Values estimated by a neural network for possibly hypothetical materials (not simulated directly):

Calculations on Ir3In7 (110) (Im-3m) with ML-DFT-r2SCAN yield a specific surface energy of 1.04 J m⁻².
With ML-DFT-r2SCAN, we obtain for Mg8Zn7SnTe4Se12 (210) (P1) a specific surface energy of 0.40 J m⁻².
With ML-DFT-r2SCAN, we obtain for the (10-17) surface of Ag2Ga4Al (R-3m) a specific surface energy of 0.62 J m⁻².
With ML-DFT-r2SCAN, we obtain for Cu6TcO12 (0001) (R-3) a specific surface energy of 0.46 J m⁻².
Calculations on the (0001) surface of Mn2CH (R-3m) with ML-DFT-r2SCAN yield a specific surface energy of 1.36 J m⁻².
With ML-DFT-r2SCAN, we obtain for the (101) surface of ZrGe2 (Cmcm) a specific surface energy of 1.22 J m⁻².
With ML-DFT-r2SCAN, we obtain for ZrC (010) (Pnma) a specific surface energy of 2.59 J m⁻².
With ML-r2SCAN+rVV10, we obtain for Mg4SSe3 (11-20) (P3m1) a specific surface energy of 0.61 J m⁻².
Calculations on Ba2CdO3 (132) (Imm2) with ML-DFT-r2SCAN yield a specific surface energy of 0.59 J m⁻².
With ML-DFT-r2SCAN, we obtain for AgBi2NbTe2O10 (1-10) (P-1) a specific surface energy of 0.42 J m⁻².
With ML-r2SCAN+rVV10, we obtain for Sn2Se3 (01-15) (R-3m) a specific surface energy of 0.32 J m⁻².
With ML-DFT-r2SCAN, we obtain for Zr3IrGa3 (001) (Cmcm) a specific surface energy of 1.79 J m⁻².
With ML-DFT-r2SCAN, we obtain for Ti4Sn2N (001) (I4/mmm) a specific surface energy of 0.79 J m⁻².
With ML-DFT-r2SCAN, we obtain for CdZn2P2 (0001) (P-3m1) a specific surface energy of 0.43 J m⁻².
Calculations on C14H15FN4O4 (001) (P-1) with ML-r2SCAN+rVV10 yield a specific surface energy of 0.14 J m⁻².
With ML-DFT-PBEsol, we obtain for BaAu4 (100) (I4/mmm) a specific surface energy of 0.70 J m⁻².
Calculations on the (001) surface of SrNi3Si2 (C2/m) with ML-DFT-r2SCAN yield a specific surface energy of 1.02 J m⁻².
With ML-r2SCAN+rVV10, we obtain for BaAu2SiTe4 (011) (C2221) a specific surface energy of 0.36 J m⁻².
Calculations on the (100) surface of Pr3Au3Ga8 (Immm) with ML-DFT-r2SCAN yield a specific surface energy of 1.03 J m⁻².
Calculations on the (113) surface of Ca3ZnMg4 (Pmmn) with ML-DFT-r2SCAN yield a specific surface energy of 0.67 J m⁻².
With ML-r2SCAN+rVV10, we obtain for Y3Pt3Bi4 (321) (I-43d) a specific surface energy of 1.06 J m⁻².
Calculations on the (010) surface of Ca5SeS4 (C2/m) with ML-r2SCAN+rVV10 yield a specific surface energy of 0.88 J m⁻².
Calculations on the (010) surface of YPS4 (P-1) with ML-r2SCAN+rVV10 yield a specific surface energy of 0.17 J m⁻².
With ML-DFT-r2SCAN, we obtain for AuSi (001) (C2/m) a specific surface energy of 0.73 J m⁻².